Note: every value here is a machine-learned estimate of the named method's result; none was calculated or measured. Some random noise has been added.

For CuAu(101) bonded to SnO2(101) with 0.75 ML of Mn in between (remark: not checked against measurements), we find the ML-estimated r2SCAN relaxed separation energy per unit area to be 1.54 J/m2.
We report the ML-estimated r2SCAN+rVV10 work of separation for the Sb(0001)/Si-terminated CoSi(111) stack with Cl at a coverage of 0.89 ML between the layers (remark: this method has passed no lab check, and failed one on pairs that react) as about 0.3 J/m2.
Property: relaxed separation energy per unit area; system: TaN-terminated Ta2N(11-21) covered first with 9.8 atoms of Cl per square nanometre and then with Sc(0001) (remark: this method has passed no lab check, and failed one on pairs that react); ML-estimated r2SCAN+rVV10 value: about 0.73 J/m2.
The ML-estimated r2SCAN relaxed interfacial work of separation for Sr(111) in contact with W-terminated WC(0001) across an interface containing Ti at an areal density of 8.5 nm^-2 (remark: not checked against measurements) is about 1.4 J/m2.
The table lists the ML-estimated r2SCAN separation energy per unit area (after relaxation, impurity kept on the side that minimizes the energy) for an overlayer of In(101) on B-terminated MgB2(0001) with 8.2 atoms of Zr per square nanometre at the buried interface (remark: not checked against measurements) as 2.6 J/m2.
The ML-estimated r2SCAN data give the relaxed work of separation for the Cu(111)/Sr-terminated SrZrO3(101) stack with O at an areal density of 4.5 nm^-2 between the layers (remark: not checked against measurements) as 1.2 J/m2.
When Cr(110)/NbN(001) with 5.2 atoms/nm² of S between film and substrate (remark: this method has passed no lab check, and failed one on pairs that react) is treated with ML-estimated r2SCAN+rVV10, the impurity-modified work of separation is 0.9 J/m2.
